Estimates, from a fitted model

Columns: ML-estimated work function [eV]; ML-estimated formation enthalpy [eV per atom]; ML-estimated thermal conductivity [W/(m K)]; ML-estimated compression modulus [GPa]
Ni0.05Pt0.95: 5.79 0.04 57 288
BP0.9As0.1: 5.66 -0.54 158 167
Pr2In6Hg3Te3S12: 5.34 -0.9 0.65 39.6
La0.6Ca0.4B6: 2.71 -0.47 45.7 175
V0.99Ti0.01: 4.23 -0.05 38.1 158
TaHO2: 4.27 -2.0 14.2 132
TiN0.182C0.728: 3.96 -1.2 39.6 249
Ag0.7Ge0.3: 4.37 0.06 30.2 93
CuBi(AsS3)2: 5.29 -0.23 0.96 33.1
Te4GeIn2: 4.88 -0.31 0.69 25.4
NaBi(PSe3)2: 5.08 -0.39 0.90 26.9
NiCuSeF: 5.17 -1.0 2.62 92
R-3m TlBi0.7Sb0.3Te2: 4.74 -0.25 0.77 35.7
Sr0.81La0.19B6: 2.69 -0.45 16.1 162
PdTi4W2: 4.19 -0.21 19.3 181
Eu0.01Ca0.99Fe2As2: 2.68 -0.59 3.00 62